Surrogate-model predictions

| Formula | Functional | Remark | Result |
|---|---|---|---|
| TaNi3(001) grown on ScPt3(111) | surrogate r²SCAN+rVV10 | - | separation work 4.21 J/m2 |
| monoclinic MoO2(10-1) grown on NbIr3(111) | surrogate r²SCAN+rVV10 | - | separation work 2.79 J/m2 |
| Sn(110) grown on Ta4AlC3(0001) | surrogate r²SCAN+rVV10 | - | separation work 3.06 J/m2 |
| Pm-3m ThRh3(100) on I-42m Cu2CdGeSe4(001) | surrogate r²SCAN+rVV10 | this method failed a lab check: work of separation | separation work 2.91 J/m2 |
| I-42d CdSnAs2(110) on P21/c NdSe2(100) | surrogate r²SCAN+rVV10 | - | separation work 0.55 J/m2 |
| Li(110)–CaWO4(001) interface | surrogate r²SCAN+rVV10 | this method failed a lab check: a work of adhesion's change between two substrates | ideal work of separation (W_sep) 1.01 J/m2 |
| ZrN(100) grown on Ra(100) | surrogate r²SCAN+rVV10 | - | separation work 0.61 J/m2 |
| W(110)–Li3PO4(010) interface | surrogate r²SCAN+rVV10 | this method failed a lab check: a work of adhesion's change between two substrates | ideal work of separation (W_sep) 0.69 J/m2 |